Estimated by a model fitted to DFT

When a complex of a Ga dopant on a W site and a P dopant on a Se site in 2H-tungsten diselenide is calculated with estimated HSE06 (remark: shallow levels aren't counted), the transition level above valence band (-2/-3) is 1.12 eV.
We ran estimated HSE06 on a complex of Pt on a lattice site and Si on a lattice site in Ge (germanium) (remark: shallow levels aren't counted) and found that its transition level above valence band (0/-1) is 0.47 eV.
When Fe on Ga's site next to Mg on Ga's site in zinc-blende GaP (F-43m) is calculated with ML-HSE06 (remark: shallow levels aren't counted), the transition level above valence band (0/-1) is 0.19 eV.
We ran ML-predicted HSE06 on a complex of a Sn dopant on a Hf site and a vacant Si site in zircon-type hafnium silicate (remark: shallow levels aren't counted) and found that its transition level above valence band (+1/0) is 0.59 eV.